Approximate values from a learned model for real and hypothetical materials:

RbTlZnF6 [P-31c, no. 163] / ML-r²SCAN / estimated energy gap 3.6 eV
Sr3La8Y2Te13 [R-3m, no. 166] / ML-r2SCAN+rVV10 / estimated energy gap 0.0 eV
Ni4O3(O2) [R-3m, no. 166] / ML-r2SCAN+U and HSE06 / total (electronic + ionic) dielectric constant 11
(10-11)-oriented Zr2PbN surface [P63/mmc, no. 194] / ML-r²SCAN / specific surface energy 1.3 J m-2
K4Al2Hg2Cl13 [P-1, no. 2] / ML-r2SCAN+rVV10 / formation energy from the elements -1.8 eV/atom
Zr4In2N3 [R-3m, no. 166] / ML-r²SCAN / formation energy from the elements -1.4 eV/atom
BaBeTe2 [P-4m2] / ML-r2SCAN+rVV10 / estimated energy gap 0.9 eV
Li3Ba2NbN4 [C2/c, no. 15] / ML-HSE06 / electronic part of the relative permittivity (εel) 5.2
ML ZrS3/1T-TaSe2 / ML-r2SCAN+rVV10 with HSE06 band edges (remark: this method failed a lab check) / Schottky barrier height for electrons 0.4 eV
(100)-oriented Mg3Nb3GeCN4 surface [Pm-3m, no. 221] / ML-r²SCAN / specific surface energy 1.0 J m-2
(01-12)-oriented BiNi2Re2SbO14 surface [P3, no. 143] / ML-r2SCAN+U / specific surface energy 0.6 J m-2
Hf5Si3/AlN(0001) metal-semiconductor junction / ML-r2SCAN with HSE06 band edges (remark: this method failed a lab check) / Schottky barrier height for electrons 2.0 eV